These calculated values have been blurred a little, so none is exact

| compound | symmetry | case | theory | binding energy, neutral complex from neutral partners [eV] |
|---|---|---|---|---|
| monoclinic HfO2 | P21/c | carbon replacing an oxygen atom paired with substitutional silicon on the hafnium sublattice | approximate HSE06 | 2.86 |